Neural-network predictions (not simulated directly)

Formula	Space group	Method	Maximum plasma energy ħω_p [eV]
ordered V<sub>5</sub>Ge<sub>1.5</sub>Si<sub>1.5</sub>	Fmm2	ML-r2SCAN	2.11
V-Zn-Bi compound V<sub>2</sub>ZnBi	I4cm	ML-r2SCAN+rVV10	3.16
Ni<sub>3</sub>B<sub>3</sub>O<sub>13</sub>	C2/m	ML-r2SCAN+U	1.34
hafnium titanium nitride HfTiN	P4/mmm	ML-r2SCAN	4.92